Machine-learning estimates, not calculations

Fm-3m NbN(100) on F-43m GaN(100) was studied in surrogate r2SCAN+rVV10 (remark: this method failed a lab check: work of separation), where its interface separation energy equals 3.98 J/m^2.